{"formula": "Ba2MgSbN", "sg": "P21/m", "case": "at 300 K", "xc": "ML-r²SCAN+rVV10", "median lifetime (heat carriers) [ps]": 10.9}
{"formula": "Ca2Cu2Te3", "sg": "C2/m", "case": "calculated at 300 K", "xc": "ML-DFT-r2SCAN", "median lifetime (heat carriers) [ps]": 10.3}
{"formula": "Ra2InSbO6", "sg": "Fm-3m", "case": "at 300 K", "xc": "ML-DFT-r2SCAN", "median lifetime (heat carriers) [ps]": 9.6}
{"formula": "MgZrF6", "sg": "Fm-3m", "case": "at 300 K", "xc": "ML-DFT-r2SCAN", "median lifetime (heat carriers) [ps]": 1.47}
{"formula": "Sc3InS6", "sg": "R-3", "case": "calculated at 300 K", "xc": "ML-DFT-r2SCAN", "median lifetime (heat carriers) [ps]": 18.0}
{"formula": "Y3Mo4WN13", "sg": "P21/c", "case": "calculated at 300 K", "xc": "ML-DFT-r2SCAN", "median lifetime (heat carriers) [ps]": 10.8}
{"formula": "YGaS3", "sg": "Immm", "case": "calculated at 300 K", "xc": "ML-r²SCAN+rVV10", "median lifetime (heat carriers) [ps]": 19.9}
{"formula": "Ti2Ge2SbMoO12", "sg": "P1", "case": "calculated at 300 K", "xc": "ML-r²SCAN+U", "median lifetime (heat carriers) [ps]": 10.5}
{"formula": "Rb2Si2Se5", "sg": "C2/c", "case": "calculated at 300 K", "xc": "ML-r²SCAN+rVV10", "median lifetime (heat carriers) [ps]": 7.6}
{"formula": "Dy2Hf2O7", "sg": "C2/m", "case": "calculated at 300 K", "xc": "ML-DFT-r2SCAN", "median lifetime (heat carriers) [ps]": 11.5}
{"formula": "Sc4Al3FeO12", "sg": "C2/c", "case": "calculated at 300 K", "xc": "ML-r²SCAN+U", "median lifetime (heat carriers) [ps]": 8.4}
{"formula": "Hf8In3GaH16C24O20", "sg": "Cmc21", "case": "calculated at 300 K", "xc": "ML-DFT-r2SCAN", "median lifetime (heat carriers) [ps]": 6.5}
{"formula": "La2MnO4", "sg": "P4/ncc", "case": "calculated at 300 K", "xc": "ML-DFT-r2SCAN", "median lifetime (heat carriers) [ps]": 18.2}
{"formula": "NaLiCd2B2Se6", "sg": "P1", "case": "calculated at 300 K", "xc": "ML-r²SCAN+rVV10", "median lifetime (heat carriers) [ps]": 12.4}
{"formula": "As3(CO3)2", "sg": "P-1", "case": "calculated at 300 K", "xc": "ML-r²SCAN+rVV10", "median lifetime (heat carriers) [ps]": 6.0}
{"formula": "Ba3Ra3Zr4Ti2O18", "sg": "C2/c", "case": "at 300 K", "xc": "ML-DFT-r2SCAN", "median lifetime (heat carriers) [ps]": 3.58}
{"formula": "Na2O2", "sg": "P-6m2", "case": "calculated at 300 K", "xc": "ML-DFT-r2SCAN", "median lifetime (heat carriers) [ps]": 2.01}
{"formula": "BaAl(BO3)F2", "sg": "P-62c", "case": "calculated at 300 K", "xc": "ML-DFT-r2SCAN", "median lifetime (heat carriers) [ps]": 5.2}
{"formula": "Ba2Lu2NpUTeS8", "sg": "P-1", "case": "at 300 K", "xc": "ML-r²SCAN+rVV10", "median lifetime (heat carriers) [ps]": 16.6}
{"formula": "Pd5O2(AsO4)2", "sg": "P-1", "case": "at 300 K", "xc": "ML-DFT-r2SCAN", "median lifetime (heat carriers) [ps]": 20.1}
{"formula": "Ba10Ge5Te10Cl4F6", "sg": "P-1", "case": "at 300 K", "xc": "ML-r²SCAN+rVV10", "median lifetime (heat carriers) [ps]": 9.3}
{"formula": "Y9InSi3S21", "sg": "Cmm2", "case": "calculated at 300 K", "xc": "ML-r²SCAN+rVV10", "median lifetime (heat carriers) [ps]": 8.9}
{"formula": "Ag2BeGeS4", "sg": "I-4", "case": "at 300 K", "xc": "ML-DFT-r2SCAN", "median lifetime (heat carriers) [ps]": 7.0}
{"formula": "TeN2", "sg": "P212121", "case": "at 300 K", "xc": "ML-DFT-r2SCAN", "median lifetime (heat carriers) [ps]": 11.5}
{"formula": "Na3CrBiF8", "sg": "Cmmm", "case": "at 300 K", "xc": "ML-DFT-r2SCAN", "median lifetime (heat carriers) [ps]": 4.2}
{"formula": "PtZrO4", "sg": "I41md", "case": "at 300 K", "xc": "ML-DFT-r2SCAN", "median lifetime (heat carriers) [ps]": 15.7}
{"formula": "La2Zr3O12", "sg": "C2/c", "case": "at 300 K", "xc": "ML-DFT-r2SCAN", "median lifetime (heat carriers) [ps]": 5.4}
{"formula": "Ba2Fe2S5", "sg": "C2/m", "case": "calculated at 300 K", "xc": "ML-r²SCAN+rVV10", "median lifetime (heat carriers) [ps]": 6.6}
{"formula": "Y3BiO3", "sg": "C2/m", "case": "calculated at 300 K", "xc": "ML-DFT-r2SCAN", "median lifetime (heat carriers) [ps]": 7.6}
{"formula": "La2YCuAs2O2", "sg": "P-4m2", "case": "calculated at 300 K", "xc": "ML-DFT-r2SCAN", "median lifetime (heat carriers) [ps]": 5.8}
{"formula": "TlP3O8", "sg": "P21/m", "case": "calculated at 300 K", "xc": "ML-DFT-r2SCAN", "median lifetime (heat carriers) [ps]": 0.79}
{"formula": "Sr3SnSe4", "sg": "Pmm2", "case": "at 300 K", "xc": "ML-r²SCAN+rVV10", "median lifetime (heat carriers) [ps]": 5.9}